ML-DFT-r2SCAN gives Ga3Ir2PdSc3 (space group No. 189) a plasma frequency ω_p of 3.92 eV.